Surrogate-model predictions

Formula; Symmetry; System; Functional; Result
diamond cubic Si; Fd-3m; Fe on the Si sublattice adjacent to substitutional O on the Si site; surrogate HSE06; binding energy for E_F pinned at mid-gap 1.36 eV
β-Si3N4; -; C-on-N substitution as a nearest neighbour of a single C atom replacing N; ML-predicted HSE06; binding energy for all-neutral constituents 0.83 eV
3C-SiC; -; As on C's site next to Sb on Si's site; estimated HSE06; binding energy for E_F pinned at mid-gap -0.83 eV
wurtzite ZnO; P63mc; S_O-Fe_i complex; estimated HSE06; stabilization energy of the pair in S_O(0) + Fe_i(+1) → S_O–Fe_i(+1) 0.06 eV
alpha-GaN; -; Zn replacing a Ga atom paired with interstitial O; ML-estimated HSE06; binding energy with pair and constituents neutral 1.07 eV
cubic Sc2O3; Ia-3; one H atom in an interstitial position directly beside a single Nb atom replacing Sc; ML-estimated HSE06; neutral binding energy 2.91 eV
monoclinic HfO2; P21/c; extra Li atom between lattice sites and the Ta_Hf substitutional defect side by side; surrogate HSE06; energy lowering upon pairing, Ta_Hf(0) + Li_i(+1) → Ta_Hf–Li_i(+1) 0.18 eV
rutile SnO2; -; As on Sn's site next to interstitial Li; ML-estimated HSE06; complex binding energy, As_Sn(-1) + Li_i(+1) → As_Sn–Li_i(0) 0.89 eV